Learned estimates of DFT results for materials that may not exist (not calculations)

GeAs2 [C2/m]; ML-r2SCAN+rVV10; effective hole mass 0.39 m_e
film of rhombohedral Bi (0001) on orthorhombic TiGe2 (010); ML-r2SCAN+rVV10 (remark: this method failed a lab check); separation work 0.78 J/m²
Nb6C5/Si (110) Schottky contact, with interfacial C; ML-r2SCAN with HSE06 band edges (remark: this method failed a lab check); φBn 0.40 eV
U8Co5Ge3Te24 [Cm]; ML-r2SCAN+rVV10; enthalpy of formation -0.61 eV/atom
Pt2Ga2Ge [P-3m1], Ge–Pt antisite pair, charge: 0; ML-r²SCAN; formation energy of a pair of neighbouring anti-site defects 1.40 eV
Mn13Ni2 [P-1], (100) face; ML-r²SCAN; E_ads(H) from r2SCAN -0.68 eV
Ta3Zn2Fe3W3 [Pm-3m]; ML-r²SCAN; elastic shear modulus 89 GPa
SrSn3O4 [R-3m]; ML-r²SCAN; elastic shear modulus 17.9 GPa